A fitted model's guesses for materials that may not exist.

- AlN(0001) contacted by AgZn: ML-r2SCAN specific interface energy γi 1.78 J m-2
- β-Ga2O3(001) contacted by FeGe: ML-r2SCAN specific interface energy γi 1.88 J m-2